Rough figures, taken from calculations and perturbed at random

1. tetragonal SrTiO3, empty O lattice site with a vacant Ti site as its nearest neighbour: approximate HSE06 (remark: sensitive to the host's soft mode; the perfect host can distort, which the reference lacks; v_Ti can rearrange into a lower defect) binding energy (positive if they attract) (v_O(+2) + v_Ti(-4) → v_O–v_Ti(-2)) 1.22 eV